Machine-learning estimates, not calculations

[ML-estimated HSE06] corundum (Al2O3), defect pair of Cl replacing O and Li replacing Al (remark: shallow levels aren't counted): acceptor ionization energy (0/-) = 1.36 eV
[surrogate HSE06] bixbyite In2O3 (#206), defect pair of Ag replacing In and Mg replacing In: pairing energy (Ag_{In}^{×} + Mg_{In}^{×} -> (Ag_{In}–Mg_{In})^{×}, positive means attraction) = 0.95 eV
[estimated HSE06] zinc-blende GaSb (#216), defect pair of La replacing Ga and an O interstitial defect: pairing energy (Fermi level at the conduction band minimum, positive means attraction) = 0.27 eV
[estimated HSE06] 4H-SiC (#186), defect pair of Ga replacing C and In replacing Si (remark: shallow levels aren't counted): (2+/+) charge transition level above the VBM = 0.14 eV
[ML-predicted HSE06] ordered Hf0.5Zr0.5O2 (#7), defect pair of a C interstitial defect and a H interstitial defect, ordered alloy: pairing energy (neutral defects, positive means attraction) = 2.33 eV
[estimated HSE06] ZB GaAs, defect pair of Al replacing Ga and Cl replacing As: pairing energy (Al_{Ga}^{×} + Cl_{As}^{••} -> (Al_{Ga}–Cl_{As})^{••}, positive means attraction) = 0.16 eV
[ML-HSE06] 2H-AlN, defect pair of Be replacing Al and I replacing N (remark: shallow levels aren't counted): (2+/+) charge transition level above the VBM = 0.08 eV
[ML-estimated HSE06] C (#227), defect pair of a substitutional Sb atom and a substitutional Te atom (remark: shallow levels aren't counted): (+/0) charge transition level above the VBM = 4.79 eV